Estimated by a model fitted to DFT

| formula | system | theory | remark | (4+/3+) charge transition level above the VBM [eV] |
|---|---|---|---|---|
| monoclinic hafnium(IV) oxide | nearest-neighbor Mn_i–Ta_Hf pair | surrogate HSE06 hybrid DFT | shallow levels aren't counted | 1.82 |